Surrogate-model predictions

We ran surrogate HSE06 on the Nb-Mg pair (Nb(Ti)–Mg(Ti)) in rutile TiO₂ (remark: shallow levels aren't counted) and found that its transition level above valence band (-1/-2) is 3.23 eV.
When diffusion of interstitial Br in rutile SnO₂ (1- charge state) is calculated with ML-predicted HSE06, the migration barrier is 0.31 eV.
When Cl on C's site next to F on C's site in 4H-SiC [P63mc] is calculated with ML-estimated HSE06 (remark: shallow levels aren't counted), the transition level above valence band (+4/+3) is 1.18 eV.
When diffusion of interstitial Ni in MgO (1+ charge state) is calculated with surrogate r2SCAN, the migration barrier is 0.25 eV.
When the Te-Sb pair (Te(O)–Sb(Al)) in θ-Al₂O₃ [C2/m, no. 12] is calculated with ML-HSE06, the binding energy (positive if they attract) (Sb_Al(+2) + Te_O(+2) → Sb_Al–Te_O(+4)) is -1.38 eV.
We ran ML-r2SCAN on Mn migration by the interstitial mechanism in AlN [P63mc] (wurtzite, charge 0) and found that its migration barrier is 1.2 eV.
We ran surrogate HSE06 on Li on Zn's site next to Ti on Ga's site in InGaZnO4 [P2/m] (an ordered alloy) and found that its binding energy (positive if they attract) (between neutral defects) is 2.88 eV.
When the Cr-B pair (Crᵢ–B(Ge)) in Ge is calculated with ML-estimated HSE06, the binding energy (positive if they attract) (Fermi level at mid-gap) is 0.44 eV.
We ran ML-HSE06 on the F-Sc pair (Fᵢ–Sc(In)) in bixbyite In₂O₃ (remark: shallow levels aren't counted) and found that its transition level above valence band (+1/0) is 0.49 eV.
When the Re-Mg pair (Re(Si)–Mg(Si)) in beta-Si₃N₄ is calculated with ML-predicted HSE06, the binding energy (positive if they attract) (Mg_Si(-2) + Re_Si(0) → Mg_Si–Re_Si(-2)) is 0.24 eV.
When Ca on Ge's site next to Ga on Ge's site in rutile GeO2 [P42/mnm] is calculated with ML-estimated HSE06 (remark: shallow levels aren't counted), the transition level above valence band (-1/-2) is 1.44 eV.
When the Zr-Re pair (Zr(Ga)–Re(Ga)) in GaN is calculated with surrogate HSE06, the binding energy (positive if they attract) (Re_Ga(-1) + Zr_Ga(+1) → Re_Ga–Zr_Ga(0)) is 0.76 eV.
We ran ML-HSE06 on the vacancy-Ge pair (V(N)–Ge(B)) in h-BN [P6₃/mmc, no. 194] and found that its binding energy (positive if they attract) (Ge_B(0) + v_N(0) → Ge_B–v_N(0)) is 5 eV.
When diffusion of interstitial C in wurtzite BeO (neutral charge state) is calculated with ML-predicted r2SCAN, the migration barrier is 1.86 eV.
When Be on Zr's site next to Sc on Zr's site in HfZrO4 [Pc] (an ordered alloy) is calculated with ML-estimated HSE06, the binding energy (positive if they attract) (Be_Zr(0) + Sc_Zr(-1) → Be_Zr–Sc_Zr(-1)) is 0.82 eV.
We ran estimated HSE06 on Sr migration by the interstitial mechanism in HfO2 [Pca21] (polar orthorhombic, charge +2) and found that its migration barrier is 2.02 eV.
We ran estimated HSE06 on the Fe-Br pair (Feᵢ–Br(Si)) in Si (remark: shallow levels aren't counted) and found that its transition level above valence band (+1/0) is 0.83 eV.
When Zn on Mo's site next to a vacancy of S in 2H-MoS2 [P63/mmc] is calculated with ML-predicted HSE06, the binding energy (positive if they attract) (between neutral defects) is 1.44 eV.
When Ge migration by the vacancy mechanism in ZnSe [F-43m] (zinc-blende, on Zn's site, paired with a vacancy of Zn, charge -2) is calculated with ML-predicted r2SCAN, the migration barrier is 1.62 eV.
When Mo on Zn's site next to S on O's site in wurtzite ZnO [P63mc] is calculated with ML-predicted HSE06, the binding energy (positive if they attract) (Fermi level at the valence band's top) is -0.27 eV.
When a complex of scandium substituting for zinc and boron substituting for zinc in sphalerite zinc telluride is calculated with surrogate HSE06 (remark: shallow levels aren't counted), the transition level below conduction band (+2/0) is 0.6 eV.
When diffusion of interstitial Be in rhombohedral LiTaO₃ (2+ charge state) is calculated with ML-r2SCAN, the migration barrier is 1.2 eV.
When V(O)-mediated Cl(O) diffusion in tetragonal ZrO₂ (1- charge state) is calculated with ML-predicted HSE06, the migration barrier is 3.07 eV.
We ran ML-predicted HSE06 on a complex of copper substituting for cerium and silver substituting for cerium in cubic cerium(IV) oxide and found that its binding energy (positive if they attract) (Ag_Ce(-3) + Cu_Ce(-2) → Ag_Ce–Cu_Ce(-5)) is -0.09 eV.
When the Sn-Si pair (Sn(C)–Si(C)) in cubic diamond (C) is calculated with estimated HSE06, the binding energy (positive if they attract) (between neutral defects) is -3.18 eV.
When the Ti-N pair (Ti(Si)–N(O)) in zircon-type ZrSiO₄ is calculated with estimated HSE06, the binding energy (positive if they attract) (N_O(-1) + Ti_Si(0) → N_O–Ti_Si(-1)) is 0.06 eV.
When the Ga-Be pair (Ga(Sn)–Be(Sn)) in romarchite (SnO) is calculated with ML-HSE06, the binding energy (positive if they attract) (Be_Sn(0) + Ga_Sn(+1) → Be_Sn–Ga_Sn(+1)) is 0.18 eV.
When Fe migration by the interstitial mechanism in YOF [R-3m] (rhombohedral, charge 0) is calculated with estimated r2SCAN, the migration barrier is 1.72 eV.
We ran ML-estimated HSE06 on the Zr-Sn pair (Zr(La)–Sn(Al)) in rhombohedral perovskite LaAlO₃ (remark: shallow levels aren't counted) and found that its transition level above valence band (+1/0) is 4.66 eV.
When diffusion of interstitial As in zinc-blende ZnS (neutral charge state) is calculated with ML-estimated HSE06, the migration barrier is 0.7 eV.
We ran ML-predicted HSE06 on the H-I pair (Hᵢ–I(O)) in tetragonal SrTiO₃ [I4/mcm, no. 140] and found that its binding energy (positive if they attract) (between neutral defects) is -0.03 eV.
We ran ML-predicted HSE06 on the Sn-Mo pair (Sn(Ga)–Mo(Ga)) in CuAu-I ordered InGaAs₂ [P-4m2, no. 115] (modeled as an ordered alloy) and found that its binding energy (positive if they attract) (Mo_Ga(+1) + Sn_Ga(+1) → Mo_Ga–Sn_Ga(+2)) is -0.24 eV.